At the ML model of the study of a defect (r2SCAN, against HSE06's band edges, with one trapped carrier's self-interaction removed) level, H_{i} in orthorhombic BiNaS2 in Pna2_1, no. 33 (remark: further charges may be stable) shows a ΔH_f of the defect at E_F = E_VBM + E_g/2 in its most favorable growth limit of 0.81 eV. At the ML-r2SCAN+rVV10 with HSE06 band edges level, P_{Be} in orthorhombic LiBe4P3 in Cmcm, no. 63 (in the growth that favours it most) (remark: further charges may be stable) shows a formation energy with the Fermi level at midgap of 2.30 eV. At the ML model of the study of a defect (r2SCAN, against HSE06's band edges) level, Ti-site vanadium in orthorhombic Ti3SnO8 in Immm, no. 71 (remark: further charges may be stable) shows a ΔH_f of the defect at E_F = E_VBM + E_g/2 in its most favorable growth limit of -0.13 eV. At the ML model of the study of a defect (r2SCAN, against HSE06's band edges) level, Ni_{Nb} in cubic Li3NbS4 in P-43m, no. 215 (remark: further charges may be stable) shows a ΔH_f of the defect at E_F = E_VBM + E_g/2 in its most favorable growth limit of 2.60 eV. According to an ML model of the study of a defect (r2SCAN, against HSE06's band edges, with one trapped carrier's self-interaction removed), Au_{S} in tetragonal ordered Mg0.25Zn0.75S in I-42m, no. 121 (remark: further charges may be stable) has a ΔH_f of the defect at E_F = E_VBM + E_g/2 in its most favorable growth limit of 2.28 eV. At the ML-r2SCAN+rVV10 with HSE06 band edges level, P_{S} in rhombohedral Bi2TeS2 in R3m, no. 160 (in the growth that favours it most) (remark: further charges may be stable) shows a formation energy with the Fermi level at midgap of 0.95 eV. At the ML-r2SCAN with HSE06 band edges level, Li on Be's site in BeS in F-43m (in the growth that favours it most) (remark: further charges may be stable) shows a formation energy with the Fermi level at midgap of 0.26 eV. According to an ML model of the study of a defect (r2SCAN+rVV10, against HSE06's band edges), Br_{i} in tetragonal MgIn2SnAs4 in I-42m, no. 121 (remark: further charges may be stable) has a ΔH_f of the defect at E_F = E_VBM + E_g/2 in its most favorable growth limit of 2.84 eV. At the ML-r2SCAN+rVV10 with HSE06 band edges level, K_{i} in hexagonal K5AgP2 in P6_3/mmc, no. 194 (in the growth that favours it most) (remark: further charges may be stable) shows a formation energy with the Fermi level at midgap of 0.14 eV. According to ML-r2SCAN+rVV10 with HSE06 band edges, Pm_{Cu} in tetragonal Cu2MgGeTe4 in I-42m, no. 121 (in the growth that favours it most) (remark: further charges may be stable) has a formation energy with the Fermi level at midgap of 2.72 eV. At the ML-r2SCAN with HSE06 band edges level, Be on Ge's site in BeGeAs2 in I-42d (in the growth that favours it most) (remark: further charges may be stable) shows a formation energy with the Fermi level at midgap of 0.18 eV. At the ML-r2SCAN with HSE06 band edges level, H_{i} in tetragonal titanium dioxide in P4_2/mnm, no. 136 (in the growth that favours it most) (remark: further charges may be stable) shows a formation energy with the Fermi level at midgap of -0.04 eV. At the ML-r2SCAN with HSE06 band edges level, O_{i} in triclinic Ca2(Se2O5)(SeO3) in P-1, no. 2 (in the growth that favours it most) (remark: further charges may be stable) shows a formation energy with the Fermi level at midgap of 1.09 eV. At the ML-r2SCAN+rVV10 with HSE06 band edges level, Vac_{S} in orthorhombic AgScS2 in Pnma, no. 62 (in the growth that favours it most) (remark: further charges may be stable) shows a formation energy with the Fermi level at midgap of 2.29 eV. According to ML-r2SCAN with HSE06 band edges, Nb_{Sn} in tetragonal ZnIn2SnP4 in I-42m, no. 121 (in the growth that favours it most) (remark: further charges may be stable) has a formation energy with the Fermi level at midgap of 2.11 eV. At the ML-r2SCAN with HSE06 band edges level, Sn_{Te} in tetragonal Be5Te3O2 in I-4m2, no. 119 (in the growth that favours it most) (remark: further charges may be stable) shows a formation energy with the Fermi level at midgap of 2.13 eV.